crystal & functional & remark & work of separation W_sep [J/m2] \\
\hline
1T-Th2CS2 homobilayer & ML-r²SCAN+rVV10 & this method failed a lab check & 0.34 \\
BL NOF3 & ML-r²SCAN+rVV10 & this method failed a lab check & 0.16 \\
bilayer As2SO6 & ML-r²SCAN+rVV10 & this method failed a lab check & 0.31 \\
2L-Te (group 64) & ML-r²SCAN+rVV10 & this method failed a lab check & 0.35 \\
BL In2S5 & ML-r²SCAN+rVV10 & this method failed a lab check & 0.38 \\
BL NiBr2 & ML-r²SCAN+rVV10 & this method failed a lab check & 0.22 \\
BL CdPb2O2Cl2 & ML-r²SCAN+rVV10 & this method failed a lab check & 0.36 \\
BL SiBiTe & ML-r²SCAN+rVV10 & this method failed a lab check & 0.30 \\
BL PtTe & ML-r²SCAN+rVV10 & this method failed a lab check & 0.71 \\
BL CaPSe3 & ML-r²SCAN+rVV10 & this method failed a lab check & 0.21 \\
BL HfTe3 & ML-r²SCAN+rVV10 & this method failed a lab check & 0.38 \\
BL TaMoS4 & ML-r²SCAN+rVV10 & this method failed a lab check & 0.38 \\
BL InTeBr & ML-r²SCAN+rVV10 & this method failed a lab check & 0.20 \\
bilayer RuOCl2 & ML-r²SCAN+rVV10 & this method failed a lab check & 0.27 \\
BL NbBr2 & ML-r²SCAN+rVV10 & this method failed a lab check & 0.23 \\
two-layer black hydrogen & ML-r²SCAN+rVV10 & this method failed a lab check & 0.32 \\